Estimated by a model fitted to DFT

| Crystal | Space group | System | Method | Result |
|---|---|---|---|---|
| α-Al2O3 | R-3c | P on Al's site next to interstitial Cr | estimated hybrid DFT (HSE06) | E$_{bind}$ for $\mathrm{P_{Al}}^{×}$ + $\mathrm{Cr_{i}}^{•}$ -> ($\mathrm{P_{Al}}$-$\mathrm{Cr_{i}}$)$^{•}$ (> 0 is attractive) 1.63 eV |
| GaN | - | copper–titanium complex ($\mathrm{Cu_{Ga}}$–$\mathrm{Ti_{Ga}}$) | estimated hybrid DFT (HSE06) | E$_{bind}$ for $\mathrm{Cu_{Ga}}$′′ + $\mathrm{Ti_{Ga}}^{•}$ -> ($\mathrm{Cu_{Ga}}$-$\mathrm{Ti_{Ga}}$)′ (> 0 is attractive) 1.15 eV |